A fitted model's guesses for materials that may not exist (not calculations):

When orthorhombic AgCo3Mn6Y (space group Immm, No. 71) is calculated with ML-r²SCAN, the zero-point energy is 32.5 meV/atom.
We ran ML-r2SCAN + spin-orbit coupling on orthorhombic AgLaSSrTe2 (space group Cmcm, No. 63) and found that its valence-band spin splitting Δv is 0.00 meV.
We ran ML-r²SCAN on the (10-11) surface of Sr6GaIn(BO3)6 (space group R-3) (from the bulk band edges) and found that its EA is 1.59 eV.
When a PtSe2(0001) contact to FeP2(010) is calculated with ML-r2SCAN+rVV10 with HSE06 band edges (remark: this method failed a lab check), the p-SBH is 1.35 eV.
We ran ML-r²SCAN on rhombohedral Cu3Ge6S8Te3Tl (space group R-3c, No. 167) and found that its average volume per atom is 24.3 Å3/atom.
When tetragonal Pd6PtRh (space group I4/mmm, No. 139) is calculated with ML-r²SCAN, the plasmonic quality factor −ε1/ε2 at 633 nm is 0.92.
We ran ML-r²SCAN on tetragonal AgGe2 (space group I4/mcm, No. 140) and found that its figure of merit ρ0λ is 10.3 ×10⁻¹⁶ Ω m².
We ran ML-r2SCAN+rVV10 on a (001)-oriented monoclinic NiSe5 surface (space group P2/m, No. 10) and found that its tensile surface stress τ averaged over in-plane directions is 0.30 N/m.